Surrogate-model predictions

Compound & System & Method & Remark & ε(2−/3−) − E_v [eV] \\
\hline
cubic yttrium(III) oxide & Zr–Sn complex (Zr_Y–Sn_Y) & ML-HSE06 & shallow levels aren't counted & 5.64 \\